# Machine-learning estimates for real and hypothetical materials (not first-principles results)

Ti7S12 (P-1); ML-r2SCAN meta-GGA; elastic modulus c44: 46 GPa
Sr3As4P6 (P21/m); ML-r2SCAN meta-GGA; elastic modulus c44: 25 GPa
Hf6PdTe2 (P-62m); ML-r2SCAN meta-GGA; elastic modulus c44: 77 GPa
ScGaTeSe4 (Amm2); ML-r2SCAN meta-GGA; elastic modulus c44: 14 GPa
WSiY4 (P4/mmm); ML-r2SCAN meta-GGA; elastic modulus c44: 45 GPa
Ba3Ag8 (C2/m); ML-r2SCAN meta-GGA; elastic modulus c44: 18 GPa
Sn4CaInGa5 (P-6m2); ML-r2SCAN meta-GGA; elastic modulus c44: 15 GPa
BiSb7O19 (P-6c2); ML-r2SCAN meta-GGA; elastic modulus c44: 70 GPa
Ti5MnNiPt2 (P42/mmc); ML-r2SCAN meta-GGA; elastic modulus c44: 63 GPa
HoCoIn (P-62m); ML-r2SCAN meta-GGA; elastic modulus c44: 55 GPa
Sr2MgAg2 (C2/c); ML-r2SCAN meta-GGA; elastic modulus c44: 14 GPa
Sc5Sn4Cu (P4/mmm); ML-r2SCAN meta-GGA; elastic modulus c44: 44 GPa
PbZrMoO6 (R3m); ML-r2SCAN meta-GGA; elastic modulus c44: 36 GPa
La6GeTe5 (C2/m); ML-r²SCAN+rVV10; elastic modulus c44: 49 GPa
Li3Hf10Ga15Pt3 (P-6m2); ML-r2SCAN meta-GGA; elastic modulus c44: 72 GPa
FrTa18W4O56 (P4/mmm); ML-r²SCAN+U; elastic modulus c44: 54 GPa